Estimates for ideal, clean interfaces

Compound & Method & Remark & W$_{sep}$ [J/m2] \\
\hline
Pt(111)/MoB(110) stack & ML-r2SCAN+rVV10 & this method has passed no lab check, and failed one on pairs that react & 4.34 \\
orthorhombic FeAl$_{6}$(100)/cubic CoSi(100) junction & ML-r2SCAN+rVV10 & - & 2.69 \\
Cmcm CaTi2O4(001) on Pnma Ca2Si(001) & ML-r2SCAN+rVV10 & this method failed a lab check: work of separation & 1.26 \\
Pm-3m FeNi3(111) on Fd-3m C(100) & ML-r2SCAN+rVV10 & this method failed a lab check: work of separation & 4.1 \\
β-Ba$_{2}$TiO$_{4}$(10$\bar{1}$)/monoclinic Ga$_{2}$Se$_{3}$(010) junction & ML-r2SCAN+rVV10 & - & 1.22 \\
cubic Laves phase YNi$_{2}$(110)/cubic Nb$_{3}$Ge(100) junction & ML-r2SCAN+rVV10 & - & 3.97 \\
trigonal Ta$_{2}$C(01$\bar{1}$1)/CsCl-type NdHg(111) junction & ML-r2SCAN+rVV10 & - & 2.43 \\
monoclinic LaNbO$_{4}$(110)/orthorhombic AlGaN$_{2}$(010) [wurtzite (10-10)] junction & ML-r2SCAN+rVV10 & - & 1.32 \\
Pm-3m VIr3(111) on P-3m1 BaMg2Bi2(0001) & ML-r2SCAN+rVV10 & this method failed a lab check: work of separation & 2.26 \\
Im-3m Mo(110) on Pnma GeS(100) & ML-r2SCAN+rVV10 & this method failed a lab check: work of separation & 2.06 \\
fcc Cu(110)/orthorhombic MoP$_{2}$(111) junction & ML-r2SCAN+rVV10 & - & 2.67 \\
hexagonal PtSn(10$\bar{1}$0)/hexagonal WS$_{2}$(0001) junction & ML-r2SCAN+rVV10 & this method failed a lab check: work of separation & 0.42 \\
tetragonal HfO$_{2}$(001)/tetragonal SrHCl(001) junction & ML-r2SCAN+rVV10 & - & 0.31 \\
β-W(100)/orthorhombic Ag$_{2}$O$_{3}$(010) junction & ML-r2SCAN+rVV10 & this method failed a lab check: work of separation & 8.21 \\
P4/mbm Hf3Ge2(110) on Pnma Ni2Si(001) & ML-r2SCAN+rVV10 & - & 4.72 \\
Pt(111) on BaF2(111) (fluorite structure) & ML-r2SCAN+rVV10 & this method failed a lab check: a work of adhesion's change between two substrates & 0.63 \\